Estimates for ideal, clean interfaces

HoTl(110) on top of AlGaN2(010) [wurtzite (10-10)]
functional: ML-estimated r2SCAN+rVV10
remark: this method failed a lab check: work of separation
ideal work of separation: 2.4 J/m²

Sb(0001) on top of Si(110)
functional: ML-estimated r2SCAN+rVV10
remark: this method failed a lab check: work of separation
ideal work of separation: 0.9 J/m²

P6/mmm YSi2(10-11) on P63/m Si3N4(10-10)
functional: ML-estimated r2SCAN+rVV10
remark: this method failed a lab check: work of separation
ideal work of separation: 2.2 J/m²

YPt3(100) on top of Cu2GeTe3(010)
functional: ML-estimated r2SCAN+rVV10
ideal work of separation: 2.2 J/m²

MoN(10-11) on top of PdGe(011)
functional: ML-estimated r2SCAN+rVV10
ideal work of separation: 2.3 J/m²

P6/mmm TiB2(0001) on Pnma Ru4Si3(001)
functional: ML-estimated r2SCAN+rVV10
ideal work of separation: 5.5 J/m²

RuB2(001) on top of NbSi2(10-10)
functional: ML-estimated r2SCAN+rVV10
ideal work of separation: 4.9 J/m²

P63/mmc Tb(0001) on Fm-3m ZrN(100)
functional: ML-estimated r2SCAN+rVV10
ideal work of separation: 2.4 J/m²

Y5Ge3(0001) on top of NbSi2(0001)
functional: ML-estimated r2SCAN+rVV10
ideal work of separation: 2.7 J/m²

Ir(001) bonded to B-terminated NbB2(0001) (aluminium diboride type)
functional: ML-estimated r2SCAN+rVV10
remark: this method has passed no lab check, and failed one on pairs that react
ideal work of separation: 5.2 J/m²

Pm-3m VIr3(110) on Fm-3m NaCl(100)
functional: ML-estimated r2SCAN+rVV10
remark: this method failed a lab check: work of separation
ideal work of separation: 0.7 J/m²

P-62m Pd2Si(11-21) on R-3m HgIn(11-20)
functional: ML-estimated r2SCAN+rVV10
ideal work of separation: 1.8 J/m²

SrGa4(101) on top of MnO2(100)
functional: ML-estimated r2SCAN+rVV10
remark: this method failed a lab check: work of separation
ideal work of separation: 2.1 J/m²

Fm-3m InTe(100) on I-4 ZnGa2Te4(001)
functional: ML-estimated r2SCAN+rVV10
remark: this method failed a lab check: work of separation
ideal work of separation: 0.7 J/m²

Pm-3m PrMg(100) on I4/mmm Sr4As2O(001)
functional: ML-estimated r2SCAN+rVV10
remark: this method failed a lab check: work of separation
ideal work of separation: 0.9 J/m²

ScGe(010) on top of Xe(111)
functional: ML-estimated r2SCAN+rVV10
remark: this method failed a lab check: work of separation
ideal work of separation: 0.2 J/m²

MnIr(110) on top of MgCl2(0001)
functional: ML-estimated r2SCAN+rVV10
remark: this method failed a lab check: work of separation
ideal work of separation: 0.3 J/m²

Ta(110) bonded to B-terminated TaB2(0001) (aluminium diboride type)
functional: ML-estimated r2SCAN+rVV10
remark: this method has passed no lab check, and failed one on pairs that react
ideal work of separation: 6.3 J/m²

TiRu(110) on top of Hf2Si(101)
functional: ML-estimated r2SCAN+rVV10
ideal work of separation: 4 J/m²

Y2O3(110) on top of Lu2WO6(001)
functional: ML-estimated r2SCAN+rVV10
ideal work of separation: 2.7 J/m²

Ni(111) on top of AlF3(10-11)
functional: ML-estimated r2SCAN+rVV10
remark: this method failed a lab check: work of separation
ideal work of separation: 0.7 J/m²

Ir2P(100) on top of Ir(111)
functional: ML-estimated r2SCAN+rVV10
ideal work of separation: 5.2 J/m²

Re(0001) bonded to CaZrO3(001) (orthorhombic perovskite type)
functional: ML-estimated r2SCAN+rVV10
remark: this method failed a lab check: a work of adhesion's change between two substrates
ideal work of separation: 1.6 J/m²

Ru(0001) on top of V3Ge(100)
functional: ML-estimated r2SCAN+rVV10
ideal work of separation: 5.2 J/m²

PdAs2(111) on top of Mn2Au(110)
functional: ML-estimated r2SCAN+rVV10
ideal work of separation: 2.3 J/m²

TiRu(100) on top of Sc2Se3(001)
functional: ML-estimated r2SCAN+rVV10
remark: this method failed a lab check: work of separation
ideal work of separation: 1.8 J/m²

LaMg3(100) on top of VB2(10-12)
functional: ML-estimated r2SCAN+rVV10
ideal work of separation: 2.8 J/m²

cubic C(111) on top of Ba2PCl(10-14)
functional: ML-estimated r2SCAN+rVV10
ideal work of separation: 1.6 J/m²

Tc(0001) on top of Ba2ZnSb2(011)
functional: ML-estimated r2SCAN+rVV10
remark: this method failed a lab check: work of separation
ideal work of separation: 1.9 J/m²

P-3m1 PtSe2(0001) on I4/mmm Dy2O2Te(101)
functional: ML-estimated r2SCAN+rVV10
remark: this method failed a lab check: work of separation
ideal work of separation: 0.6 J/m²

Ir(100) on top of PrCd(100)
functional: ML-estimated r2SCAN+rVV10
ideal work of separation: 4.7 J/m²

monoclinic MoO2(010) on top of Pd3Sn(111)
functional: ML-estimated r2SCAN+rVV10
ideal work of separation: 1.1 J/m²